These calculated values have been blurred a little, so none is exact

formula & space group & case & theory & remark & result \\
\hline
monoclinic ZrO2 & P21/c & Ge on Zr's site next to La on Zr's site & approximate HSE & - & binding energy (positive if they attract) (Fermi level at mid-gap) 0.26 eV \\
hexagonal La2O3 & P-3m1 & Ge on La's site next to interstitial H & approximate HSE & the host may rearrange around Ge_La–H_i(-2) & binding energy (positive if they attract) (Ge_La(-1) + H_i(-1) → Ge_La–H_i(-2)) 0.02 eV \\
rutile titania & - & F on the O site next to Mg on the Ti site & approximate HSE & sensitive to the host's soft mode & binding energy (positive if they attract) (between neutral defects) 2.79 eV \\
monoclinic HfO2 & P21/c & Ti on Hf's site next to interstitial N & approximate HSE & Ti_Hf–N_i can rearrange into a lower defect; N_i can rearrange into a lower defect & binding energy (positive if they attract) (Ti_Hf(0) + N_i(-1) → Ti_Hf–N_i(-1)) 0.57 eV \\